# Approximate values from a learned model

When Ta3AlNi7SbRh3 (P-43m, #215) is calculated with ML-HSE06 hybrid DFT, the predicted energy band gap is 0.0 eV.
When MgGa2Po4 (I-42m, #121) is calculated with ML-HSE06 hybrid DFT, the predicted energy band gap is 0.3 eV.